Neural-network predictions for possibly hypothetical materials (not simulated directly)

Crystal & Space group & Theory & Hole effective mass mp* [m_0] \\
\hline
RhIn3K2Cs2O8 & P1 & ML-r2SCAN meta-GGA & 11 \\